A fitted model's guesses for real and hypothetical materials (not calculations):

Mg2SbBr (space group Fd-3m), (100) surface
functional: ML-r2SCAN+rVV10
ionisation energy: 4.8 eV

Ti₃Mg₃Th₄Li₆Te₂O₁₈ (space group P2/m, no. 10), (2 0 3) surface plane
functional: ML-DFT (r2SCAN)
ionisation energy: 4.0 eV

SrIn₂O₄ (strontium indium oxide) (space group Pban, no. 50), (1 1 1) surface plane
functional: ML-r2SCAN+rVV10
ionisation energy: 5.3 eV

V₃Tl₄PO₁₂ (space group C2/m, no. 12), (1 1 0) surface plane
functional: ML-DFT (r2SCAN)
ionisation energy: 6.4 eV

ZnMnCl4 (space group P21/c), (100) surface
functional: ML-r2SCAN+U+rVV10
ionisation energy: 7.4 eV

NbOF₃ (space group Cc, no. 9), (0 1 0) surface plane
functional: ML-DFT (r2SCAN)
ionisation energy: 9.8 eV

Al₂HfGeO₁₂As₂ (space group Imma, no. 74), (0 1 0) surface plane
functional: ML-DFT (r2SCAN)
ionisation energy: 8.0 eV

GeS₂ (space group Pa3̄, no. 205), (1 1 1) surface plane
functional: ML-DFT (r2SCAN)
ionisation energy: 5.7 eV

Ca₂ZnN₂ (calcium zinc nitride) (space group I4̄2d, no. 122), (1 0 0) surface plane
functional: ML-r2SCAN+rVV10
ionisation energy: 2.8 eV

FeMg₂O₅B ludwigite, (2 0 1) surface plane
functional: ML-r2SCAN+rVV10
ionisation energy: 5.0 eV

AgSb₂TaHf₂O₁₀ (space group P1̄, no. 2), (0 1 1̄) surface plane
functional: ML-DFT (r2SCAN)
ionisation energy: 5.9 eV

ordered Si₀.₅Sn₀.₅C (space group I4̄2d, no. 122), (0 0 1) surface plane
functional: ML-DFT (r2SCAN)
ionisation energy: 4.9 eV